Neural-network predictions for known or invented materials (not calculations):

Formula  Theory  Schottky barrier to the conduction band [eV]
gallium(010) on top of lead tungstate (101)  ML-r2SCAN+rVV10 with HSE06 band edges  1.8
lanthanum(001) on top of Sr-terminated strontium zirconate (101)  ML-r2SCAN+rVV10 with HSE06 band edges  0.6
gallium(010) on top of magnesium carbonate (10−14)  ML-r2SCAN+rVV10 with HSE06 band edges  2.9
tungsten(110) on top of corundum-structured gallium oxide (11−20)  ML-r2SCAN+rVV10 with HSE06 band edges  0.4
hafnium(0001) on top of brookite-structured titanium dioxide (001)  ML-r2SCAN+rVV10 with HSE06 band edges  0.2
nickel monoaluminide (110) on top of zinc blende-structured boron nitride (110)  ML-r2SCAN+rVV10 with HSE06 band edges  2.9
nickel(001) on top of lithium tantalate (11−20)  ML-r2SCAN+rVV10 with HSE06 band edges  1.5
W(110) on In2O3(11−20) (corundum structure)  ML-r2SCAN+rVV10 with HSE06 band edges  -0.7
rhodium(001) on top of lanthanum gallate (120)  ML-r2SCAN+rVV10 with HSE06 band edges  2.7
CuAu(101) on top of Sr-terminated strontium hafnate (010)  ML-r2SCAN+rVV10 with HSE06 band edges  3.0
Pt(111) on CeO2(111) (fluorite structure)  ML-r2SCAN+rVV10 with HSE06 band edges  1.0
chromium(110) on top of Ca-terminated calcium stannate (010)  ML-r2SCAN+rVV10 with HSE06 band edges  0.1